Surrogate-model predictions

Calculations on CaP (10-10) [P-62m] grown on SrTa2O6 (100) [Pnma] with estimated r2SCAN+rVV10 yield a work per unit area to separate the interface into two free surfaces of 1.4 J m-2.

Calculations on HfSi (001) [Pnma] grown on Sr2Ru3O10 (100) [C2/m] with estimated r2SCAN+rVV10 yield a work per unit area to separate the interface into two free surfaces of 3.6 J m-2.

Calculations on Ti3InN (110) [Pm-3m] grown on ZnAl2O4 (110) [Fd-3m] with estimated r2SCAN+rVV10 (remark: this method failed a lab check: work of separation) yield a work per unit area to separate the interface into two free surfaces of 3.02 J m-2.

With estimated r2SCAN+rVV10, we obtain for Ag (001) on top of polar orthorhombic hafnia-structured HfO2 (110) (remark: this method failed a lab check: a work of adhesion's change between two substrates) a reversible work per unit area to separate the interface into two free surfaces of 1.02 J m-2.

Calculations on MoTe2 (001) [P2_1/m] grown on ZnSnF6 (01-12) [R-3] with estimated r2SCAN+rVV10 (remark: this method failed a lab check: work of separation) yield a work per unit area to separate the interface into two free surfaces of 0.18 J m-2.

Calculations on Mo3Te4 (01-12) [R-3] grown on VTc (110) [Pm-3m] with estimated r2SCAN+rVV10 yield a work per unit area to separate the interface into two free surfaces of 1.7 J m-2.

Calculations on Cu2O (110) [Pn-3m] grown on HfS3 (001) [P2_1/m] with estimated r2SCAN+rVV10 yield a work per unit area to separate the interface into two free surfaces of 0.79 J m-2.

Calculations on Os (0001) on top of IrO2 (110) with estimated r2SCAN+rVV10 (remark: this method has passed no lab check, and failed one on pairs that react) yield a reversible work per unit area to separate the interface into two free surfaces of 2.65 J m-2.

With estimated r2SCAN+rVV10, we obtain for Nb3Sn (110) [Pm-3n] grown on Y3TaO7 (100) [C222_1] (remark: this method failed a lab check: work of separation) a work per unit area to separate the interface into two free surfaces of 2.13 J m-2.

With estimated r2SCAN+rVV10, we obtain for I4/mmm K2MgH4(001) on R-3m NaInS2(10-14) a work per unit area to separate the interface into two free surfaces of 0.53 J m-2.

Calculations on TlBr (110) [Pm-3m] grown on Sb2Se3 (101) [Pnma] with estimated r2SCAN+rVV10 yield a work per unit area to separate the interface into two free surfaces of 0.26 J m-2.

Calculations on Pnnm FeSe2(010) on Pbcn Rh2S3(010) with estimated r2SCAN+rVV10 yield a work per unit area to separate the interface into two free surfaces of 1.66 J m-2.

Calculations on P63/mmc Ti(10-10) on P4/nmm CuMnAs(100) with estimated r2SCAN+rVV10 yield a work per unit area to separate the interface into two free surfaces of 3.51 J m-2.

With estimated r2SCAN+rVV10, we obtain for MoO2 (100) [P4_2/mnm] grown on PdCu3 (110) [Pm-3m] a work per unit area to separate the interface into two free surfaces of 1.39 J m-2.

With estimated r2SCAN+rVV10, we obtain for NaInSe2 (11-20) [R-3m] grown on MoS2 (0001) [R3m] a work per unit area to separate the interface into two free surfaces of 0.27 J m-2.

With estimated r2SCAN+rVV10, we obtain for RbHoS2 (0001) [R-3m] grown on Ta3N5 (001) [Cmcm] a work per unit area to separate the interface into two free surfaces of 0.45 J m-2.